Surrogate-model predictions

{"formula": "SnO", "sg": "P4/nmm", "case": "Ta migration by the interstitial mechanism, tetragonal, charge +5", "xc": "ML-r2SCAN", "migration barrier [eV]": 1.4}
{"formula": "MgO", "sg": "Fm-3m", "case": "Al on Mg's site next to As on Mg's site", "xc": "ML-estimated HSE06", "binding energy of the complex (Fermi level at the conduction band minimum, positive = bound) [eV]": 1.33}
{"formula": "rutile TiO2", "sg": "P42/mnm", "case": "As on O's site next to P on Ti's site", "xc": "ML-predicted HSE06", "binding energy of the complex ((As_O–P_Ti)⁸⁺ from As_O⁷⁺ + P_Ti⁺, positive = bound) [eV]": 0.69}
{"formula": "cubic ZnS (zinc sulfide)", "sg": "F-43m, no. 216", "case": "Sbᵢ migration, zinc-blende, charge state +1", "xc": "surrogate r2SCAN", "migration barrier [eV]": 0.75}
{"formula": "cubic C (carbon)", "sg": "Fd-3m, no. 227", "case": "(As_C–Kᵢ) defect complex", "xc": "ML-estimated HSE06", "binding energy of the complex ((As_C–Kᵢ)²⁺ from As_C⁺ + Kᵢ⁺, positive = bound) [eV]": -1.36}
{"formula": "α-quartz silica", "sg": "P3₂21, no. 154", "case": "(B_Si–Hf_Si) defect complex", "xc": "surrogate HSE06", "binding energy of the complex (Fermi level at the conduction band minimum, positive = bound) [eV]": 0.3}
{"formula": "monoclinic hafnium oxide", "sg": "P2₁/c, no. 14", "case": "(Liᵢ–Liᵢ) defect complex", "xc": "ML-estimated HSE06", "binding energy of the complex (neutral pair from neutral constituents, positive = bound) [eV]": 0.76}
{"formula": "3C-silicon carbide", "sg": "F-43m, no. 216", "case": "(Al_Si–Niᵢ) defect complex", "xc": "estimated HSE06", "remark": "shallow levels aren't counted", "(0/−) defect level below the bottom of the conduction band [eV]": 0.64}
{"formula": "zinc-blende ZnSe", "sg": "F-43m", "case": "Ge on Zn's site next to interstitial H", "xc": "surrogate HSE06", "binding energy of the complex ((Ge_Zn–Hᵢ)³⁺ from Ge_Zn²⁺ + Hᵢ⁺, positive = bound) [eV]": -0.72}
{"formula": "silicon-I", "case": "(V_Si–Feᵢ) defect complex", "xc": "estimated HSE06", "binding energy of the complex (neutral pair from neutral constituents, positive = bound) [eV]": 2.13}
{"formula": "zinc-blende SiGe", "sg": "F-43m", "case": "N on Si's site next to interstitial N, an ordered alloy", "xc": "ML-estimated HSE06", "binding energy of the complex ((N_Si–Nᵢ)⁰ from N_Si⁰ + Nᵢ⁰, positive = bound) [eV]": 1.67}
{"formula": "zinc-blende gallium phosphide", "case": "(Ge_Ga–Mn_Ga) defect complex", "xc": "ML-HSE06", "remark": "shallow levels aren't counted", "(0/−) defect level below the bottom of the conduction band [eV]": 0.32}